# Values estimated by a neural network

We ran ML-r2SCAN on the Ni2Ga3/ZnO(0001) contact and found that its interface energy is 1.3 J/m².
When the RhGe/InP(110) contact is calculated with ML-r2SCAN, the interface energy is 0.8 J/m².
We ran ML-r2SCAN on the GdSi2/AlN(000-1) contact and found that its interface energy is 1.2 J/m².
We ran ML-r2SCAN on the PtCoO2/AlGaAs2(001) contact and found that its interface energy is -3.2 J/m².
When LaNi3 on c-BN(110) is calculated with ML-r2SCAN, the interface energy is 2.9 J/m².
We ran ML-r2SCAN on the HfRu/InGaAs2(110) contact and found that its interface energy is 0.9 J/m².
When the Zn/GaN(10-10) contact is calculated with ML-r2SCAN, the interface energy is 1.2 J/m².
When Ag3In on ZnS(001) is calculated with ML-r2SCAN, the interface energy is 0.6 J/m².
We ran ML-r2SCAN on the LaOs2/AlGaN2(000-1) contact and found that its interface energy is 0.4 J/m².
When the Pt2Sn3/GaAs(110) contact is calculated with ML-r2SCAN, the interface energy is 0.8 J/m².
We ran ML-r2SCAN on the ScNi2/AlAs(001) contact and found that its interface energy is 0.4 J/m².
We ran ML-r2SCAN on the ScSb/Si(001) contact and found that its interface energy is 1.0 J/m².
When the Sc3In/BAs(001) contact is calculated with ML-r2SCAN, the interface energy is -0.8 J/m².
When the La3In/ZnS(110) contact is calculated with ML-r2SCAN, the interface energy is -3.1 J/m².
When the NbN/GaSb(110) contact is calculated with ML-r2SCAN, the interface energy is 0.7 J/m².
We ran ML-r2SCAN on the V/ZnO(0001) contact and found that its interface energy is -2.8 J/m².